Machine-learning estimates, not calculations

{"formula": "wurtzite ZnO", "case": "Hf on Zn's site next to interstitial Zn", "xc": "ML-predicted HSE06", "binding energy (positive if they attract) (Hf_Zn(+2) + Zn_i(+2) → Hf_Zn–Zn_i(+4)) [eV]": -1.75}
{"formula": "anatase TiO2", "sg": "I41/amd", "case": "complex of C in place of one O atom and an O_i interstitial", "xc": "ML-predicted HSE06", "remark": "shallow levels aren't counted", "transition level above valence band (0/-1) [eV]": 3.5}
{"formula": "SiC", "sg": "P63mc", "case": "Ru migration by the interstitial mechanism, 4H, charge +1", "xc": "ML-predicted r2SCAN", "migration barrier [eV]": 2.19}
{"formula": "wurtzite GaN", "sg": "P63mc", "case": "nearest-neighbour configuration of Li at a site normally held by Ga and the V_Ga defect", "xc": "ML-predicted HSE06", "binding energy for E_F pinned at the valence band's top [eV]": 1.8}
{"formula": "monoclinic ZrO2", "sg": "P21/c", "case": "substitutional Cd on the Zr site directly beside the Te_O substitutional defect", "xc": "ML-predicted HSE06", "remark": "shallow levels aren't counted", "energy of the +6/+4 transition below the conduction band bottom [eV]": 5.03}
{"formula": "bulk hexagonal BN", "case": "Ni_B-Y_B complex", "xc": "ML-HSE06", "binding energy (positive if they attract) (Ni_B(-1) + Y_B(0) → Ni_B–Y_B(-1)) [eV]": 0.65}
{"formula": "diamond cubic Si", "sg": "Fd-3m", "case": "nearest-neighbor pair of a Cu_i interstitial and Pd on the Si site", "xc": "ML-HSE06", "neutral binding energy [eV]": 1.05}
{"formula": "wurtzite AlN", "case": "Co at an interstitial site as a nearest neighbour of the B-on-Al substitution", "xc": "estimated HSE06", "equilibrium binding energy at the conduction band's bottom [eV]": 1.21}
{"formula": "La2O3", "sg": "P-3m1", "case": "interstitial Lu atom, q = +3, hexagonal", "xc": "surrogate HSE06", "migration barrier [eV]": 1.48}
{"formula": "CuAu-type InGaAs2", "case": "Ga at an In site paired with P replacing a Ga atom, an ordered alloy", "xc": "estimated HSE06", "remark": "shallow levels aren't counted", "transition level above valence band (+1/0) [eV]": 0.48}
{"formula": "monoclinic HfO2", "sg": "P21/c", "case": "nearest-neighbour configuration of one Al atom in place of a host Hf atom and the Mn_i defect", "xc": "ML-estimated HSE06", "equilibrium binding energy at the host's own trapped hole's level [eV]": 1.31}
{"formula": "θ-Al2O3", "case": "I(O) diffusing via V(O) [+1]", "xc": "ML-predicted r2SCAN", "hopping barrier for long-range diffusion [eV]": 4.28}
{"formula": "bixbyite In2O3", "case": "Li_i interstitial beside substitutional Na on the In sublattice", "xc": "estimated HSE06", "association energy for Na_In(-2) + Li_i(+1) → Na_In–Li_i(-1) [eV]": 1.25}
{"formula": "crystalline InGaZnO4, with Ga and Zn ordered in rows", "case": "Ar interstitial with charge 0", "xc": "ML-estimated r2SCAN", "energy barrier for diffusion (excluding formation) [eV]": 1.09}
{"formula": "β-Si3N4", "case": "extra, interstitial hydrogen atom next to a potassium interstitial", "xc": "surrogate HSE06", "binding energy at E_F = mid-gap [eV]": 0.37}
{"formula": "β-Ga2O3", "sg": "C2/m, No. 12", "case": "substitutional tungsten on the gallium site adjacent to the vanadium interstitial", "xc": "estimated hybrid DFT (HSE06)", "remark": "shallow levels aren't counted", "(3+/2+) CTL above the VBM [eV]": 2.46}